A fitted model's guesses for real and hypothetical materials (not first-principles results)

compound & symmetry & system & theory & remark & result \\
\hline
cubic W & Fm-3m, cubic & dilute limit of Ru doping & ML-DFT-r2SCAN & - & solution energy E_sol (elemental solute reference) 0.7 eV \\
(10-1)-oriented triclinic Cs5RbTi2O7 surface & P-1, triclinic & - & ML-DFT-r2SCAN & - & surface formation energy 0.2 J/m^2 \\
a-Hf0.56La0.22Si0.22O1.89 & - & - & ML-DFT-r2SCAN & a learned potential made the glass & low-frequency dielectric constant 16 \\
a-Hf0.7Ca0.3O1.35N0.34/GaN heterojunction & - & - & ML-r²SCAN with hybrid band edges & a learned potential made the glass; this method failed a lab check & conduction band discontinuity (barrier for electrons) 1.6 eV \\
triclinic Y5Al3Si6Ge3Se30 & P1, triclinic & - & ML-DFT-HSE06 & - & ε∞ 6.2 \\
P63/mmc AuSn(10-10) on Fm-3m Mg2PtBr6(100), fit 3 & - & - & ML-r²SCAN+rVV10 with HSE06 band edges & this method failed a lab check & Schottky barrier to the conduction band 0.7 eV \\
MgGa2Se2S2 & R-3m & Y on Mg's site, in the growth that favours it most & ML-r²SCAN+rVV10 with HSE06 band edges & further charges may be stable & formation energy for EF in the middle of the band gap -0.2 eV \\
Ni(111) on CaZrO3(001) (orthorhombic perovskite structure) & - & - & ML-r²SCAN+rVV10 with HSE06 band edges & - & Schottky barrier to the conduction band 1.9 eV \\
(0001)-oriented hexagonal B3Ir6W surface & P6_422, hexagonal & - & ML-DFT-r2SCAN & - & work function φ 5.4 eV \\
rhombohedral CuIn2Al2F15 & R-3c, rhombohedral & - & ML-r²SCAN+rVV10 & - & electron effective mass m* 19 m₀ \\
Zn2AlP5 & P2 & Zn and P on each other's sites, charge: 0 & ML-DFT-r2SCAN & - & E_f (close antisite pair) 2.6 eV \\
manganese in palladium at 500 K & - & - & ML-DFT-r2SCAN & - & grain-boundary segregation free energy ΔG_seg 0.0 eV \\
monoclinic MnVF4 & P2_1/c, monoclinic & - & ML-r²SCAN and HSE06 & - & ε(0) 6.0 \\
triclinic HfHg4Mo3W2O21 & P-1, triclinic & - & ML-r²SCANh & without LO-TO splitting & ω_max(Γ) 987 cm-1 \\
P42/mnm MgF2(110) on P213 RuSi(100) & - & - & ML-r²SCAN+rVV10 with HSE06 band edges & - & hole barrier from MgF2 into RuSi -6.4 eV \\
EuRhIn2 & Cmcm & (010) surface & ML-DFT-r2SCAN & - & work function φ 2.8 eV \\
orthorhombic SrHfSe3 & Pnma, orthorhombic & - & ML-DFT-r2SCAN & - & modulus of rigidity (G) 31 GPa \\
orthorhombic BaAlSi4O3N5 & Cmc2_1, orthorhombic & - & ML-DFT-r2SCAN & - & ε∞ 3.5 \\
a-Na0.38Ta0.35Al0.23Ga0.04O1.47 & - & - & ML-r²SCAN+rVV10 & a learned potential made the glass & density 5.2 g/cm3 \\
triclinic Cs16TiMn8Si7S32 & P1, triclinic & - & ML-r²SCAN+rVV10 & - & estimated VBM–CBM gap 1.7 eV \\
orthorhombic NiMgPtO4 & Pnma, orthorhombic & - & ML-DFT-r2SCAN & - & modulus of rigidity (G) 79 GPa \\
N impurity in HCP Co at T = 400 K & - & - & ML-DFT-r2SCAN & - & grain-boundary segregation free energy ΔG_seg -0.6 eV \\
largely disordered CaNb gate electrode on a-HfSiO4, interfacial oxygen 7 nm⁻² & - & - & ML-DFT-r2SCAN & a learned potential made the glass; this method failed a lab check & EWF 3.6 eV \\
triclinic C14H15N3O4S & P-1, triclinic & - & ML-DFT-HSE06 & - & estimated VBM–CBM gap 3.2 eV \\